Estimates, from a fitted model

# ML-estimated band gap [electron volts]; ML-estimated volume per atom [Å³ per atom]
AlDy₃S₆: 2.92, 22.3
RhIr₂LiO₆: 0.71, 10.54
KC₆Cl₇: 3.85, 20.4
BiNaK₂Cl₆: 3.21, 29.2
CsHgI₂.₈₇Br₀.₁₃: 2.37, 45.3
Pr₄TiSe₄O₄: 0.42, 20.4
SrMgSnS4: 2.64, 25.1
Ga₁.₉In₀.₁MgSe₄: 2.84, 25.1